Estimated by a model fitted to DFT

P213 CoSi(110) on Pm-3m PrCd(110); surrogate r2SCAN+rVV10; work of separation (WoS): 2.64 J/m²
zinc-blende ZnTe(100) on a cubic ScPdSb(110) substrate; surrogate r2SCAN+rVV10; work of separation (WoS): 0.93 J/m²
P63/mmc Ta3AlC2(0001) on I4/mmm ZrAl3(101); surrogate r2SCAN+rVV10; work of separation (WoS): 4.16 J/m²
cubic Pd3Sn(100) on a monoclinic Ni3Sn4(001) substrate; surrogate r2SCAN+rVV10; work of separation (WoS): 3.59 J/m²
hexagonal Hf2S(10-12) on a tetragonal Ca4Sb2O(001) substrate; surrogate r2SCAN+rVV10 (remark: this method failed a lab check: work of separation); work of separation (WoS): 1.46 J/m²
hexagonal ScB2(10-11) on a hexagonal Ti5Si3(10-10) substrate; surrogate r2SCAN+rVV10; work of separation (WoS): 3.66 J/m²
AuCu3-type TmIn3(100) on an orthorhombic GaO2H(100) substrate; surrogate r2SCAN+rVV10 (remark: this method failed a lab check: work of separation); work of separation (WoS): 1.13 J/m²
orthorhombic Nb2B3(010) on a β-W(100) substrate; surrogate r2SCAN+rVV10; work of separation (WoS): 5.02 J/m²
Pnma Pt2Ge3(100) on Pm-3n V3Sb(111); surrogate r2SCAN+rVV10; work of separation (WoS): 4.05 J/m²
Fm-3m NdTe(100) on F-43m TiNiSn(110); surrogate r2SCAN+rVV10 (remark: this method failed a lab check: work of separation); work of separation (WoS): 1.69 J/m²
orthorhombic Ag3Sn(001) on a fcc Au(100) substrate; surrogate r2SCAN+rVV10; work of separation (WoS): 2.13 J/m²
cubic Co2MnSi(110) on a ZrSi2-type HfGe2(010) substrate; surrogate r2SCAN+rVV10; work of separation (WoS): 3.34 J/m²